# Values estimated by a neural network for real and hypothetical materials

We ran ML-r2SCAN+rVV10 on Zn (10-10)/single-layer HfS2 and found that its unrelaxed work of adhesion is 0.4 J m⁻². When Cu (110)/single-layer HfSe2 is calculated with ML-r2SCAN+rVV10, the unrelaxed work of adhesion is 1.0 J m⁻².